{"compound": "Zn2SiO4", "space_group": "Pbca", "method": "ML-r2SCANh", "optical dielectric constant": 3.0}
{"compound": "orthorhombic Cs₄LiCrSnS₈", "space_group": "Pmmn", "method": "ML-HSE06, on the structure from r2SCAN", "optical dielectric constant ε_∞ calculated with HSE06": 3.8}